Estimates, from a fitted model

Table. ML-estimated bandgap [eV].
C0.2Al0.8N = 5.41
AsBrSe = 2.02
Cu1.222In4.1496Ga1.0374Se7.591 = 1.24
Ba0.97Zn0.03S = 3.70
AgCoAsS3 = 1.55
Na0.51K0.49AsSe2 = 1.89
NSI = 2.47
Cs2CuSe4V [Fddd] = 1.44
Ba2InSb0.4Bi0.6Se5 = 1.79
Ti0.98Cu0.02O2 [#136] = 3.07
BeCu2GeS4 = 2.47
Na3V2GaO8 [#15] = 3.31
Nb2FeRuSb2 [#122] = 0.56
BiPTeSe2 = 0.61
ZnSe0.96O0.04 = 2.51
Sb2.1P0.9Mg0.5GeS7 = 1.98
Ca2NBr [Pna21] = 3.05
AgHgGeS3 = 2.04
Rb2Ta4O11 = 3.91
Bi1.46Sb0.54Te1.7O1.3 = 0.36
RbNaRuBr5 = 1.48
CdSnSb2 = 0.09
Lu2ZnS4 = 2.75
In0.47Ga0.53As = 0.78